# Values estimated by a neural network for materials that may not exist (not first-principles results)

1. CsLaGeS3 [P21/m]: ML-HSE06 hybrid DFT predicted energy band gap 1.75 eV
2. CaZrCl6 [C2/m]: ML-r2SCAN+rVV10 G 8.5 GPa
3. CsSn2Cl5 [Pmn21], (100) surface: ML-r2SCAN+rVV10 ionisation energy 6.14 eV
4. CsMn2V2O7Cl [Pma2], (100) surface, from the bulk band edges: ML-HSE06 hybrid DFT ionisation energy 6.23 eV